Within ML-HSE06, the (001) surface of Mn3(PO4)2 (space group P21/c) (from the bulk band edges) is found to have an ionization energy of 7.0 eV. The (100) surface of ZnP2 (space group Pna21) (from the bulk band edges) was studied in ML-HSE06, where its ionization energy equals 5.2 eV. BaTe(011) surface (space group No. 71) (from the bulk band edges) was studied in ML-HSE06, where its ionization energy equals 4.6 eV. Within ML-HSE06, LaScCCl₂(101) surface (space group No. 11) (from the bulk band edges) is found to have an ionization energy of 5.0 eV. Within ML-r²SCAN+rVV10, OsSe₂Cl₁₂(010) surface (space group No. 43) (from the bulk band edges) is found to have an ionization energy of 6.8 eV. The (11-2) surface of SrMoF5 (space group C2/c) (from the bulk band edges) was studied in ML-HSE06, where its ionization energy equals 6.0 eV. Within ML-HSE06, the (001) surface of Ca3TiO5 (space group P4/mmm) (from the bulk band edges) is found to have an ionization energy of 4.5 eV. Within ML-HSE06, C₆H₈MgI₂N₄(110) surface (space group No. 15) (from the bulk band edges) is found to have an ionization energy of 6.6 eV. Within ML-HSE06, the (100) surface of Ba2BiInS5 (space group Cmc21) (from the bulk band edges) is found to have an ionization energy of 5.2 eV. Within ML-r²SCAN, NaLi₃Be₂F₈(001) surface (space group No. 51) (from the bulk band edges) is found to have an ionization energy of 8.8 eV. YZnSbO(001) surface (space group No. 129) (from the bulk band edges) was studied in ML-r²SCAN, where its ionization energy equals 4.6 eV. NiMnF₈(001) surface (space group No. 18) (from the bulk band edges) was studied in ML-r²SCAN+rVV10, where its ionization energy equals 10.2 eV. Within ML-r²SCAN, Rb₂Ni₃O₄(012) surface (space group No. 71) (from the bulk band edges) is found to have an ionization energy of 3.3 eV. Within ML-r²SCAN+rVV10, Ga₂AlAsS₃(120) surface (space group No. 58) (from the bulk band edges) is found to have an ionization energy of 6.2 eV. Within ML-HSE06, Si₂SeS(102) surface (space group No. 26) (from the bulk band edges) is found to have an ionization energy of 5.3 eV. AlTaO₄(101̄) surface (space group No. 14) (from the bulk band edges) was studied in ML-r²SCAN, where its ionization energy equals 8.0 eV. Within ML-r²SCAN, Li₅(PO₄)Se(001) surface (space group No. 129) (from the bulk band edges) is found to have an ionization energy of 5.6 eV. The (01-1) surface of Te2Se3Br (space group P-1) (from the bulk band edges) was studied in ML-HSE06, where its ionization energy equals 5.8 eV. EuInSbWO₇(011) surface (space group No. 74) (from the bulk band edges) was studied in ML-r²SCAN, where its ionization energy equals 4.0 eV. Within ML-r²SCAN+U, Si₂ScO₄(010) surface (space group No. 43) (from the bulk band edges) is found to have an ionization energy of 5.7 eV. Within ML-r²SCAN, Ba₅Cu₂O₈(101) surface (space group No. 139) (from the bulk band edges) is found to have an ionization energy of 4.3 eV. The (100) surface of LiBr (space group Fm-3m) (from the bulk band edges) was studied in ML-r²SCAN, where its ionization energy equals 6.9 eV. Within ML-r²SCAN, CaGa₂S₄(011) surface (space group No. 66) (from the bulk band edges) is found to have an ionization energy of 6.8 eV. Within ML-HSE06, Lu₂O₂S(011̄3) surface (space group No. 164) (from the bulk band edges) is found to have an ionization energy of 6.1 eV. Within ML-r²SCAN+rVV10, HgCd₂BeTe₄(101̄0) surface (space group No. 143) (from the bulk band edges) is found to have an ionization energy of 5.3 eV. MgCu₂Si₂O₇(011) surface (space group No. 62) (from the bulk band edges) was studied in ML-HSE06, where its ionization energy equals 8.1 eV. B₂SO₆(101̄0) surface (space group No. 155) (from the bulk band edges) was studied in ML-HSE06, where its ionization energy equals 10.4 eV. The (001) surface of BaF4 (space group P21/m) (from the bulk band edges) was studied in ML-r²SCAN, where its ionization energy equals 8.6 eV. BiCd₂InO₆(112̄6) surface (space group No. 146) (from the bulk band edges) was studied in ML-HSE06, where its ionization energy equals 7.7 eV. Within ML-HSE06, SrTb₂S₄(001) surface (space group No. 62) (from the bulk band edges) (remark: 4f levels left out) is found to have an ionization energy of 6.4 eV. Y₂Al₃In₁₅N₁₀O₁₅(010) surface (space group No. 4) (from the bulk band edges) was studied in ML-HSE06, where its ionization energy equals 6.3 eV. The (001) surface of ZrSn2Se6 (space group P2/m) (from the bulk band edges) was studied in ML-r²SCAN+rVV10, where its ionization energy equals 6.0 eV.